A fitted model's guesses for real and hypothetical materials:

compound & space group & method & result \\
\hline
monolayer ZrS2 on ZrSiTe & - & ML-r2SCAN+rVV10 & energy per unit area to separate the interface into unrelaxed slabs 0.3 J/m^2 \\
Fe10 Os3 Rh9 Ta2 & R3m, No. 160 & ML-r2SCAN meta-GGA & Drude plasma frequency 2.7 eV \\